Machine-learning estimates, not calculations

According to surrogate r²SCAN+rVV10, the Sr(111)/Si-terminated Mo3Si(110) interface (remark: this method has passed no lab check, and failed one on pairs that react) has a W_sep of 2 J/m2.
According to surrogate r²SCAN+rVV10, P42/mnm GeO2(100) on Amm2 BaTiO3(100) has a W_sep of 1 J/m2.
According to surrogate r²SCAN+rVV10, cubic BaMoO3(111)/hexagonal Ta5N6(0001) has a W_sep of 2.8 J/m2.
At the surrogate r²SCAN+rVV10 level, cubic RuAl(110)/cubic ZnSe2(110) (remark: this method failed a lab check: work of separation) shows a W_sep of 2.4 J/m2.
At the surrogate r²SCAN+rVV10 level, cubic GaP(111)B/trigonal CaMg2Sb2(0001) shows a W_sep of 1.4 J/m2.
According to surrogate r²SCAN+rVV10, I4/mcm Nb5Si3(100) on I4/mcm Mo5Ge3(100) has a W_sep of 3.9 J/m2.
According to surrogate r²SCAN+rVV10, rhombohedral Bi(01-12)/tetragonal SnO2(110) (remark: this method failed a lab check: work of separation) has a W_sep of 1.1 J/m2.
At the surrogate r²SCAN+rVV10 level, F-43m GaP(110) on Pnma CaZrO3(100) shows a W_sep of 1.5 J/m2.
At the surrogate r²SCAN+rVV10 level, hexagonal HfB2(10-11)/perovskite KMgH3(110) (remark: this method failed a lab check: work of separation) shows a W_sep of 1.6 J/m2.
At the surrogate r²SCAN+rVV10 level, tetragonal Sn(100)/tetragonal MgSiAs2(101) (remark: this method failed a lab check: work of separation) shows a W_sep of 0.9 J/m2.
According to surrogate r²SCAN+rVV10, orthorhombic TlF(100)/orthorhombic AlGaN2(100) [wurtzite (11-20)] has a W_sep of 0.6 J/m2.
According to surrogate r²SCAN+rVV10, P-3m1 Hf2N2S(01-11) on Fm-3m Rb2Te(110) has a W_sep of 0.4 J/m2.